Rough figures, taken from calculations and perturbed at random

{"compound": "bixbyite In2O3", "space_group": "Ia-3", "system": "C-on-O substitution and one H atom in an interstitial position side by side", "method": "approximate HSE06", "remark": "the host may rearrange around C_O–H_i(+5); C_O–H_i(+5) may not be converged; the host may rearrange around C_O(+4)", "reaction energy gain for C_O(+4) + H_i(+1) → C_O–H_i(+5) [eV]": -1.09}
{"compound": "sapphire (Al2O3)", "system": "nearest-neighbour configuration of C on the Al sublattice and the Cl-on-O substitution", "method": "approximate HSE06", "remark": "C_Al–Cl_O(-3) has rearranged away from the named sites; C_Al–Cl_O(-4) can rearrange into a lower defect; C_Al–Cl_O(-4) has rearranged away from the named sites; C_Al–Cl_O(-4) may not be converged; C_Al–Cl_O can rearrange into a lower defect", "E(-3/-4) − E_VBM [eV]": 6.99}
{"compound": "alpha-quartz SiO2", "space_group": "P3221", "system": "Hf on the Si sublattice with the Cu interstitial as its nearest neighbour", "method": "approximate HSE06", "remark": "the host may rearrange around Hf_Si–Cu_i(-1)", "+1/-1 level below the conduction band minimum [eV]": 2.1}
{"compound": "baddeleyite-type HfO2", "system": "nearest-neighbour pair of an extra Li atom between lattice sites and the N_O substitutional defect", "method": "approximate HSE06", "+3/+2 level relative to the VBM [eV]": 0.84}
{"compound": "4H-SiC", "system": "C atom at an interstitial site beside a S atom occupying a C site", "method": "approximate HSE06", "remark": "S_C–C_i(-1) has rearranged away from the named sites", "pair binding energy (S_C(0) + C_i(-1) → S_C–C_i(-1)) [eV]": 2.76}
{"compound": "monoclinic ZrO2", "system": "substitutional Mg on the Zr site in the first coordination shell of substitutional N on the O site", "method": "approximate HSE06", "transition level above valence band (+1/0) [eV]": 2.46}
{"compound": "wurtzite GaN", "system": "carbon atom occupying a nitrogen site beside an arsenic atom occupying a nitrogen site", "method": "approximate HSE06", "(+3/+2) level measured from the valence band maximum [eV]": 0.51}
{"compound": "CaF2", "space_group": "Fm-3m", "system": "diffusing Cr interstitials, q = +1, fluorite-type, unpaired electrons: 5", "method": "approximate r2SCAN", "remark": "r2SCAN's barrier changed by -0.31 eV from the smaller supercell to the larger, so it may not be converged in the cell's size", "activation energy for migration (in all three dimensions) [eV]": 1.34}